Machine-learning estimates, not calculations

Calculations on a BaZrN$_2$(001)/ScAlO$_3$(100) stack with ML-predicted r2SCAN+rVV10 yield a work of separation of 0.99 J/m². Calculations on a film of Pt$_3$Sn(111) on HfO$_2$(210) (polar orthorhombic hafnia type) with ML-predicted r2SCAN+rVV10 (remark: this method failed a lab check: a work of adhesion's change between two substrates) yield a work of separation of 1.25 J/m². With ML-predicted r2SCAN+rVV10, we obtain for a Pt$_2$Ge$_3$(100)/BaNbO$_3$(100) stack a work of separation of 1.61 J/m². With ML-predicted r2SCAN+rVV10, we obtain for a Rh(111)/FeCo(110) stack a work of separation of 5.18 J/m².